Estimates for ideal, clean interfaces

[ML-estimated r2SCAN+rVV10] Ba(110) on ReB2(11−20) (rhenium diboride structure) (remark: this method has passed no lab check, and failed one on pairs that react): work of separation = 2.4 J/m²
[ML-estimated r2SCAN+rVV10] orthorhombic Sb2Se3(100) deposited on cubic RbBr(110): work of separation = 0.17 J/m²
[ML-estimated r2SCAN+rVV10] Ca(111) deposited on C49-type TiSi2(010) (remark: this method has passed no lab check, and failed one on pairs that react): work of separation = 2.02 J/m²
[ML-estimated r2SCAN+rVV10] Fm-3m Au(111) on Pm-3n Nb3Sn(110): work of separation = 4.1 J/m²
[ML-estimated r2SCAN+rVV10] tetragonal InGaP2(112) [zincblende (110)] deposited on tetragonal CuBSe2(101): work of separation = 1.05 J/m²
[ML-estimated r2SCAN+rVV10] Pm-3n Nb3Sn(110) on Pm-3m YAg(100): work of separation = 2.99 J/m²
[ML-estimated r2SCAN+rVV10] tetragonal SrMoO4(001) deposited on tetragonal AgIn5Se8(001): work of separation = 0.26 J/m²
[ML-estimated r2SCAN+rVV10] cubic LaZn(100) deposited on hexagonal Sr(10-10): work of separation = 1.42 J/m²
[ML-estimated r2SCAN+rVV10] I-42d CdSnP2(101) on F-43m GaSb(110): work of separation = 0.92 J/m²
[ML-estimated r2SCAN+rVV10] rhombohedral BaTiF6(10-10) deposited on cubic MgS(100): work of separation = 0.5 J/m²
[ML-estimated r2SCAN+rVV10] RuAl(110) deposited on α-cristobalite-type SiO2(001) (remark: this method failed a lab check: a work of adhesion's change between two substrates): work of separation = 1.9 J/m²
[ML-estimated r2SCAN+rVV10] P63/mmc Ti2GaN(10-10) on P4/mmm CuAu(101): work of separation = 2.22 J/m²